tetragonal Sb9VO25(100) surface (space group I-4), from the bulk band edges by ML-r2SCAN meta-GGA -> ionization energy 8.53 eV
tetragonal PdCaNa2O4(102) surface (space group I-42m), from the bulk band edges by ML-HSE06 hybrid DFT -> ionization energy 5.15 eV
Al2GeSe (space group I-42d), (110) surface, from the bulk band edges by ML-HSE06 hybrid DFT -> ionization energy 5.44 eV
cubic LaCa3P3(110) surface (space group P213), from the bulk band edges by ML-r2SCAN+rVV10 -> ionization energy 3.65 eV
orthorhombic InNaK2P2(010) surface (space group Ibam), from the bulk band edges by ML-HSE06 hybrid DFT -> ionization energy 2.51 eV
monoclinic CrBi2O6(310) surface (space group C2/c), from the bulk band edges by ML-HSE06 hybrid DFT -> ionization energy 7.45 eV
tetragonal NaPuWO8Se(101) surface (space group I-4), from the bulk band edges by ML-HSE06 hybrid DFT -> ionization energy 5.89 eV
Ba3Sc3Cu3Te9Kr2 (space group P-1), (11-1) surface, from the bulk band edges by ML-r2SCAN+rVV10 -> ionization energy 4.48 eV
tetragonal Sn2LiN3(100) surface (space group P42/mbc), from the bulk band edges by ML-HSE06 hybrid DFT -> ionization energy 6.05 eV
CaWN3 (space group C2/m), (100) surface, from the bulk band edges by ML-HSE06 hybrid DFT -> ionization energy 3.73 eV
monoclinic Mo2InGd3O12(001) surface (space group P21), from the bulk band edges by ML-HSE06 hybrid DFT -> ionization energy 8.40 eV
Li2FeSnO4 (space group I-4m2), (102) surface, from the bulk band edges by ML-r2SCAN meta-GGA -> ionization energy 3.90 eV